{"formula": "SrZn2NiF8", "sg": "Cmmm", "case": "(100) surface, from the bulk band edges", "xc": "ML-HSE", "ionization potential [eV]": 8.81}
{"formula": "PbS2", "sg": "Fd-3m", "case": "(100) surface, from the bulk band edges", "xc": "ML-HSE", "ionization potential [eV]": 6.27}
{"formula": "gadolinium orthotantalate (GdTaO₄)", "sg": "C2/c", "case": "(110) slab, from the bulk band edges", "xc": "ML-r²SCAN", "ionization potential [eV]": 5.52}
{"formula": "Ag₆AsF₁₂", "sg": "P1̄", "case": "(001) slab, from the bulk band edges", "xc": "ML-r²SCAN", "ionization potential [eV]": 6.64}
{"formula": "MoZn₂O₅", "sg": "Pna2₁", "case": "(100) slab, from the bulk band edges", "xc": "ML-HSE", "ionization potential [eV]": 7.97}
{"formula": "C₄H₁₀CaN₂O₁₀", "sg": "C2/c", "case": "(001) slab, from the bulk band edges", "xc": "ML-HSE", "ionization potential [eV]": 7.85}
{"formula": "NbBiBa₂O₆", "sg": "C2/m", "case": "(111) slab, from the bulk band edges", "xc": "ML-r²SCAN", "ionization potential [eV]": 5.03}
{"formula": "LuAs₃O₉", "sg": "P2₁/m", "case": "(001) slab, from the bulk band edges", "xc": "ML-HSE", "ionization potential [eV]": 8.71}
{"formula": "AuSb(PO4)2", "sg": "C2/m", "case": "(131) surface, from the bulk band edges", "xc": "ML-HSE", "ionization potential [eV]": 8.20}
{"formula": "DySI", "sg": "P1", "case": "(112) slab, from the bulk band edges", "xc": "ML-r2SCAN+rVV10", "remark": "4f levels left out", "ionization potential [eV]": 6.51}
{"formula": "InTl₃F₆", "sg": "Cmcm", "case": "(011) slab, from the bulk band edges", "xc": "ML-r²SCAN", "ionization potential [eV]": 6.35}
{"formula": "Y2NiO3F2", "sg": "Cccm", "case": "(131) surface, from the bulk band edges", "xc": "ML-r2SCAN+U", "ionization potential [eV]": 5.84}
{"formula": "CuZrP₂O₈", "sg": "P2₁/m", "case": "(101̄) slab, from the bulk band edges", "xc": "ML-HSE", "ionization potential [eV]": 8.79}
{"formula": "Ba₃PN", "sg": "Pm3̄m", "case": "(210) slab, from the bulk band edges", "xc": "ML-r²SCAN", "ionization potential [eV]": 2.05}
{"formula": "Ba₈Sb₄OF₂", "sg": "I4/mmm", "case": "(001) slab, from the bulk band edges", "xc": "ML-r2SCAN+rVV10", "ionization potential [eV]": 3.29}
{"formula": "WBO₃", "sg": "R3̄c", "case": "(011̄8) slab, from the bulk band edges", "xc": "ML-HSE", "ionization potential [eV]": 5.32}
{"formula": "Rh₅Ca₆O₁₅", "sg": "R32", "case": "(011̄2) slab, from the bulk band edges", "xc": "ML-r²SCAN", "ionization potential [eV]": 4.02}
{"formula": "Ra2CdMoO6", "sg": "Fm-3m", "case": "(111) surface, from the bulk band edges", "xc": "ML-r²SCAN", "ionization potential [eV]": 4.42}
{"formula": "BaFePO₄F₂", "sg": "P2₁/c", "case": "(010) slab, from the bulk band edges", "xc": "ML-r2SCAN+U", "ionization potential [eV]": 6.21}
{"formula": "C13H16ClNOS", "sg": "P-1", "case": "(100) surface, from the bulk band edges", "xc": "ML-r2SCAN+rVV10", "ionization potential [eV]": 5.40}
{"formula": "Ca₃AsI₃", "sg": "I4₁32", "case": "(100) slab, from the bulk band edges", "xc": "ML-HSE", "ionization potential [eV]": 5.24}
{"formula": "calcia (CaO)", "sg": "Pmn2₁", "case": "(120) slab, from the bulk band edges", "xc": "ML-HSE", "ionization potential [eV]": 4.58}
{"formula": "Y₄As₂O₃S₆", "sg": "Iba2", "case": "(010) slab, from the bulk band edges", "xc": "ML-r²SCAN", "ionization potential [eV]": 5.88}
{"formula": "Cs3GeTeS3", "sg": "C2/m", "case": "(001) surface, from the bulk band edges", "xc": "ML-HSE", "ionization potential [eV]": 4.13}
{"formula": "LiNbO3-type magnesium metastannate", "case": "(112̄0) slab, from the bulk band edges", "xc": "ML-HSE", "ionization potential [eV]": 9.03}
{"formula": "Ba₁₀V₆O₂₄S", "sg": "P3̄", "case": "(0001) slab, from the bulk band edges", "xc": "ML-HSE", "ionization potential [eV]": 4.70}
{"formula": "CoSbO4", "sg": "P2/c", "case": "(11-1) surface, from the bulk band edges", "xc": "ML-r2SCAN+U", "ionization potential [eV]": 7.76}
{"formula": "zircon-type erbium vanadate", "case": "(101) slab, from the bulk band edges", "xc": "ML-HSE", "remark": "4f levels left out", "ionization potential [eV]": 6.94}
{"formula": "diindium pentatelluride (In₂Te₅)", "sg": "I4/m", "case": "(110) slab, from the bulk band edges", "xc": "ML-r2SCAN+rVV10", "ionization potential [eV]": 5.34}
{"formula": "TiTl₂O₃", "sg": "Cmcm", "case": "(010) slab, from the bulk band edges", "xc": "ML-HSE", "ionization potential [eV]": 5.19}
{"formula": "nickel thiophosphate (NiPS₃)", "sg": "C2/m", "case": "(100) slab, from the bulk band edges", "xc": "ML-r2SCAN+rVV10", "ionization potential [eV]": 6.16}
{"formula": "ZnFeTeS", "sg": "Cc", "case": "(010) slab, from the bulk band edges", "xc": "ML-HSE", "ionization potential [eV]": 5.88}